Estimates, from a fitted model

ML-estimated bulk modulus K [GPa]:
MnCl2O6 15.0
Zn₂BiSbO₆ 121
AlPtP 159
HgCr₂W₃S₁₀ 56
Na3Ta2Br3O14 34.8
Al0.171Fe2.69Rh0.019O4 198
BaW₆ (space group Pm-3m) 186
Ba₀.₂₄Sr₀.₇₆SnO₃ 167
Sc₂Cd₃Si₃O₁₂ 150
Mn1.944Co0.486Fe0.47Sr0.12Al1.98Si3O12 175
SeSiS 15.5
DyCe₂ 25.1
Sr₂ZnAu₂(MgO₄)₂ 121
Cu₃Sn₅Pt₉ 170
Al₄SiTe₄ 33.0
NdSiO₄ 139
Hf₂NC (space group P6₃/mmc) 273
Co₀.₂In₂.₈C₄ 95
PtSe₀.₉O₀.₁ 116
Ca₂CuB₂O₆ (space group Pnma) 92
Pd₂.₉₆PbAu₀.₀₄ (space group Pm-3m) 147
MnZrO3 162
ReN 336
Ba₂Ge₃ 37.6
FeSb₆C 75
BeSeO4 33.9
Xe0.92Hf0.08 5.2
YbDy₂Si 55
Rb₄MnBr₆ 15.6
HLaO₂ 78
RbCaN₁.₅Li₁.₅H₆ 24.3
H2CCl4 6.2